A fitted model's guesses (not calculations).

Sn<sub>3</sub>Mn<sub>3</sub>Ba<sub>6</sub>Po<sub>2</sub>Te<sub>13</sub> in P2<sub>1</sub>, no. 4 by ML-r2SCAN+rVV10 -> mean electron mass 0.64 m_e
YNa<sub>2</sub>CsCl<sub>6</sub> in R3, no. 146 by ML-r2SCAN+rVV10 -> mean electron mass 8.8 m_e
NbInCa<sub>2</sub>O<sub>6</sub> in Pc, no. 7 by ML-r2SCAN -> mean electron mass 1.75 m_e
MgCeRb<sub>2</sub>S<sub>4</sub> in P2/m, no. 10 by ML-r2SCAN+rVV10 -> mean electron mass 33 m_e
Nb<sub>3</sub>YN<sub>6</sub> in P2<sub>1</sub>/m, no. 11 by ML-r2SCAN -> mean electron mass 0.81 m_e
OsRuSi<sub>3</sub> in P2/m, no. 10 by ML-r2SCAN -> mean electron mass 0.76 m_e
Ca<sub>2</sub>TeI<sub>2</sub> in R-3m, no. 166 by ML-r2SCAN+rVV10 -> mean electron mass 0.65 m_e
C15H12N4S in P-1 by ML-r2SCAN+rVV10 -> mean electron mass 6.3 m_e
TaKCl<sub>6</sub> in C2/c, no. 15 by ML-r2SCAN+rVV10 -> mean electron mass 3.8 m_e
Al<sub>2</sub>HfB<sub>28</sub> in P1, no. 1 by ML-r2SCAN -> mean electron mass 0.77 m_e
MoLaO<sub>4</sub>I in P3m1, no. 156 by ML-r2SCAN -> mean electron mass 2.64 m_e
Sn<sub>3</sub>K<sub>5</sub>H<sub>4</sub>Se<sub>3</sub>Cl<sub>4</sub>F<sub>3</sub> in P-1, no. 2 by ML-r2SCAN+rVV10 -> mean electron mass 0.67 m_e
TlNpO<sub>5</sub>C in P6<sub>3</sub>/mmc, no. 194 by ML-r2SCAN -> mean electron mass 15.5 m_e
Ba4BN3F2 in C2/m by ML-r2SCAN -> mean electron mass 0.75 m_e
ReSbSiO<sub>8</sub> in C222<sub>1</sub>, no. 20 by ML-r2SCAN+rVV10 -> mean electron mass 3.4 m_e
P22H12Cl2Br2O in P-1 by ML-r2SCAN+rVV10 -> mean electron mass 2.9 m_e
Pr6Bi4Pb6O27 in C2/m by ML-r2SCAN -> mean electron mass 0.71 m_e
Rb2MoBr2F4 in No. 139 by ML-r2SCAN+U+rVV10 -> mean electron mass 20.5 m_e
Bi<sub>2</sub>MnS<sub>2</sub>O<sub>14</sub>Te<sub>2</sub> in P-1, no. 2 by ML-r2SCAN+U -> mean electron mass 2.47 m_e
K<sub>2</sub>SiI<sub>6</sub>O<sub>18</sub> in R-3, no. 148 by ML-r2SCAN -> mean electron mass 1.77 m_e
Ga<sub>2</sub>MnMg<sub>2</sub>NaF<sub>13</sub> in Pnnm, no. 58 by ML-r2SCAN -> mean electron mass 0.59 m_e
Ti<sub>4</sub>Ba<sub>2</sub>O<sub>9</sub>F<sub>2</sub> in C2/m, no. 12 by ML-r2SCAN -> mean electron mass 2.57 m_e
ZrCuNaS<sub>3</sub> in Pnma, no. 62 by ML-r2SCAN -> mean electron mass 1.13 m_e
Sr<sub>3</sub>SbBO<sub>3</sub> in P6<sub>3</sub>/mmc, no. 194 by ML-r2SCAN -> mean electron mass 0.82 m_e
TiCrTeO<sub>6</sub> in P4<sub>2</sub>nm, no. 102 by ML-r2SCAN+U -> mean electron mass 1.64 m_e
CoZrCeB<sub>3</sub>H<sub>17</sub> in P1, no. 1 by ML-r2SCAN -> mean electron mass 6.9 m_e
NbSbO<sub>4</sub> in P-42<sub>1</sub>m, no. 113 by ML-r2SCAN -> mean electron mass 1.89 m_e
Pb<sub>7</sub>Sb<sub>2</sub>F<sub>20</sub> in Imm2, no. 44 by ML-r2SCAN -> mean electron mass 1.77 m_e
Cu<sub>8</sub>Ta<sub>7</sub>O<sub>25</sub> in C2/c, no. 15 by ML-r2SCAN+U -> mean electron mass 5.7 m_e
YRb<sub>3</sub>Sb<sub>2</sub> in Pc, no. 7 by ML-r2SCAN+rVV10 -> mean electron mass 0.65 m_e
VAlBaF<sub>6</sub> in P1, no. 1 by ML-r2SCAN+U -> mean electron mass 8.0 m_e
RbTeF<sub>5</sub> in Pnma, no. 62 by ML-r2SCAN -> mean electron mass 1.55 m_e